Surrogate-model predictions

Within surrogate HSE06 hybrid DFT, Ga on O's site next to La on Zr's site in monoclinic ZrO2 (P21/c) (remark: shallow levels aren't counted) is found to have a trap level Et − Ev (2−/3−) of 4.4 eV.
Within ML-estimated HSE06 hybrid DFT, a silicon-for-nitrogen substitution next to a manganese-for-gallium substitution in wurtzite GaN (P6_3mc) is found to have a pairing energy (Fermi energy at mid-gap, > 0 is attractive) of 1.27 eV.
Within ML-predicted HSE06 hybrid DFT, Mn migration by the interstitial mechanism in Cu2O (Pn-3m) (cuprite, charge +1) is found to have a migration barrier of 0.62 eV.
Within ML-HSE06 hybrid DFT, a rhenium-for-aluminum substitution next to a calcium-for-aluminum substitution in corundum (Al2O3) (remark: shallow levels aren't counted) is found to have a trap level Et − Ev (−/2−) of 6.94 eV.
Ca on In's site next to Fe on In's site in bixbyite In2O3 (Ia-3) was studied in ML-predicted HSE06 hybrid DFT, where its pairing energy (Ca_In^{0} + Fe_In^{0} ⇌ (Ca_In–Fe_In)^{0}, > 0 is attractive) equals 0.61 eV.
Within surrogate HSE06 hybrid DFT, F on N's site next to interstitial Be in Si2N2O (Cmc21) is found to have a pairing energy (neutral defects, > 0 is attractive) of 2.4 eV.
A zirconium-for-silicon substitution next to a selenium-for-silicon substitution in 4H-SiC (P6_3mc) was studied in surrogate HSE06 hybrid DFT (remark: shallow levels aren't counted), where its trap level Et − Ev (+/0) equals 2.09 eV.
Nitrogen at an interstitial site next to a boron-for-lanthanum substitution in A-La2O3 was studied in ML-HSE06 hybrid DFT (remark: shallow levels aren't counted), where its trap level Et − Ev (3+/2+) equals 1.86 eV.
Migration of the barium interstitial in ordered Hf0.5Zr0.5O2 (Pc) (ordered ferroelectric, +2 charge state) was studied in ML-estimated r2SCAN meta-GGA, where its migration barrier equals 1.89 eV.
Within estimated HSE06 hybrid DFT, lithium at an interstitial site next to iron at an interstitial site in monoclinic HfO2 is found to have a pairing energy (Fermi energy at the conduction band edge, > 0 is attractive) of 0.26 eV.
Within ML-predicted HSE06 hybrid DFT, a vacant silicon site next to a tin-for-silicon substitution in alpha-quartz SiO2 (P3_221) is found to have a pairing energy (Sn_Si^{0} + Va_Si^{0} ⇌ (Sn_Si–Va_Si)^{0}, > 0 is attractive) of 1.53 eV.
Within surrogate HSE06 hybrid DFT, a silicon-for-zinc substitution next to a hafnium-for-zinc substitution in zinc-blende ZnTe is found to have a pairing energy (neutral defects, > 0 is attractive) of 0.48 eV.
Hydrogen at an interstitial site next to magnesium on a lattice site in diamond cubic Si (Fd-3m) was studied in estimated HSE06 hybrid DFT, where its pairing energy (Fermi energy at the conduction band edge, > 0 is attractive) equals 1.07 eV.
Ti on Ga's site next to interstitial Cu in β-Ga2O3 (C2/m) was studied in ML-estimated HSE06 hybrid DFT, where its pairing energy (Ti_Ga^{+} + Cu_i^{2+} ⇌ (Ti_Ga–Cu_i)^{3+}, > 0 is attractive) equals -0.76 eV.
Diffusion of the Sn_Ca-Va_Ca complex in CaF2 (calcium fluoride) (Fm-3m) (fluorite-type, neutral) was studied in ML-predicted r2SCAN meta-GGA, where its migration barrier equals 2.4 eV.
Within surrogate HSE06 hybrid DFT, C on O's site next to Ta on Ge's site in α-quartz GeO2 (P3121) (remark: shallow levels aren't counted) is found to have a trap level Et − Ev (+/0) of 2.91 eV.